Formula & Theory & Remark & Result \\
\hline
interface of β-AlGaO$_{3}$ with β-Al$_{0.75}$In$_{0.5}$Ga$_{0.75}$O$_{3}$, coherently strained to ($\bar{2}$01)-oriented β-Ga$_{2}$O$_{3}$ & an ML model of a dielectric-dependent hybrid + SOC & this method failed a lab check & valence band offset of β-AlGaO$_{3}$ with respect to β-Al$_{0.75}$In$_{0.5}$Ga$_{0.75}$O$_{3}$ -0.48 eV \\
interface of β-Al$_{0.25}$In$_{0.5}$Ga$_{1.25}$O$_{3}$ with β-Al$_{1.5}$In$_{0.25}$Ga$_{0.25}$O$_{3}$, coherently strained to (001)-oriented β-Al$_{0.5}$In$_{0.5}$GaO$_{3}$ & an ML model of a dielectric-dependent hybrid + SOC & this method failed a lab check & valence band offset of β-Al$_{0.25}$In$_{0.5}$Ga$_{1.25}$O$_{3}$ with respect to β-Al$_{1.5}$In$_{0.25}$Ga$_{0.25}$O$_{3}$ 0.41 eV \\